## Al2Ga2TeSe3 (Cm)
ML-r2SCAN and r2SCAN+rVV10 results
electronic permittivity: 6.93

## Cd2ZnS2Se (Imm2)
ML-r²SCAN results
electronic permittivity by r2SCAN: 5.84

## Rb2TiSi6O15 (P-1)
ML-r²SCAN results
electronic permittivity: 2.63

## MgTb2Te4 (Fd-3m)
ML-r2SCAN and r2SCAN+rVV10 results
electronic permittivity: 6.98

## Zn4Ta2O9 (P63/m)
ML-HSE06 results
electronic permittivity: 3.86

## Mg4SrHf5O15 (R-3m)
ML-HSE06, on the structure from r2SCAN results
electronic permittivity in HSE06: 3.60

## NaMn(SO4)2 (I-4)
ML-r²SCAN results
electronic permittivity: 3.34

## CsLa4AgPd2N2O14 (C2/m)
ML-r2SCAN and HSE06 results
electronic permittivity: 3.95